Estimates for ideal, clean interfaces

When MgGeAs$_2$(001) covered by Nb$_2$C(100) is calculated with surrogate r²SCAN+rVV10 (remark: this method failed a lab check: work of separation), the separation work is 2.5 J/m^2.

We ran surrogate r²SCAN+rVV10 on WSi$_2$(001) covered by MgCu$_2$(100) and found that its separation work is 2.97 J/m^2.

When SrBi$_2$Ta$_2$O$_9$(100) covered by Bi$_2$MoO$_6$(100) is calculated with surrogate r²SCAN+rVV10, the separation work is 0.91 J/m^2.

When Mg$_3$P$_2$(110) covered by ZrAl$_3$(101) is calculated with surrogate r²SCAN+rVV10 (remark: this method failed a lab check: work of separation), the separation work is 1.55 J/m^2.

When BaB$_2$Se$_6$(001) covered by CsPbCl$_3$(100) is calculated with surrogate r²SCAN+rVV10, the separation work is 0.31 J/m^2.

When HfGe$_2$(010) covered by YB$_{12}$(100) is calculated with surrogate r²SCAN+rVV10, the separation work is 3.39 J/m^2.

When Pt$_2$Ge$_3$(100) covered by YSi(111) is calculated with surrogate r²SCAN+rVV10, the separation work is 2.67 J/m^2.

We ran surrogate r²SCAN+rVV10 on HfN(001) covered by La(111) (remark: this method has passed no lab check, and failed one on pairs that react) and found that its ideal work of separation (W$_{sep}$) is 2.28 J/m^2.

We ran surrogate r²SCAN+rVV10 on ScAlN$_2$(010) [wurtzite (10-10)] covered by Mg$_2$GeO$_4$(110) and found that its separation work is 2.07 J/m^2.

When Nb$_3$Pt(100) covered by Ni$_3$B(011) is calculated with surrogate r²SCAN+rVV10, the separation work is 4.99 J/m^2.

When CaZn$_2$As$_2$(0001) covered by fcc Co(111) is calculated with surrogate r²SCAN+rVV10 (remark: this method failed a lab check: work of separation), the separation work is 1.85 J/m^2.

When Pt$_2$Si$_3$(0001) covered by SrHg(111) is calculated with surrogate r²SCAN+rVV10, the separation work is 1.71 J/m^2.

When LaOCl(001) covered by Cs(100) is calculated with surrogate r²SCAN+rVV10 (remark: this method failed a lab check: work of separation), the separation work is 0.26 J/m^2.

We ran surrogate r²SCAN+rVV10 on HfC(100) covered by Fe(110) and found that its separation work is 3.02 J/m^2.

We ran surrogate r²SCAN+rVV10 on NaF(100) covered by Nb$_3$Te(100) (remark: this method failed a lab check: work of separation) and found that its separation work is 0.62 J/m^2.

When hexagonal NbN(10-10) covered by Ag$_3$Sn(001) is calculated with surrogate r²SCAN+rVV10, the separation work is 1.15 J/m^2.

When orthorhombic AlInN₂(100) [wurtzite (11-20)] grown on rhombohedral LiCoO₂(101̄4) is calculated with surrogate r²SCAN+rVV10, the separation work is 2.18 J/m^2.

We ran surrogate r²SCAN+rVV10 on Nb$_3$B$_2$(100) covered by CuAu(110) and found that its separation work is 3.5 J/m^2.

When Fe(100) covered by Zr$_5$Al$_3$C(0001) is calculated with surrogate r²SCAN+rVV10, the separation work is 3.86 J/m^2.

When Im-3m Na(110) on Fd-3m ZnRh2O4(100) is calculated with surrogate r²SCAN+rVV10 (remark: this method failed a lab check: work of separation), the separation work is 2.87 J/m^2.

We ran surrogate r²SCAN+rVV10 on Tl(0001) covered by Lu(0001) and found that its separation work is 2.19 J/m^2.

We ran surrogate r²SCAN+rVV10 on ScPt(111) covered by Pd$_7$Se$_2$(001) and found that its separation work is 3.66 J/m^2.

We ran surrogate r²SCAN+rVV10 on SrSn$_2$As$_2$(0001) covered by hexagonal Co(0001) and found that its separation work is 1.45 J/m^2.

We ran surrogate r²SCAN+rVV10 on BiO$_2$(100) covered by α-W(110) (remark: this method failed a lab check: work of separation) and found that its separation work is 3.87 J/m^2.